ML estimates (not calculations)

* (1 1 0)-oriented SnSe2 surface (Fdd2): ML-r2SCAN+rVV10 surface energy 0.33 J/m²
* V4Ti5GeB12 (P6/mmm): ML-DFT-r2SCAN bulk modulus 249 GPa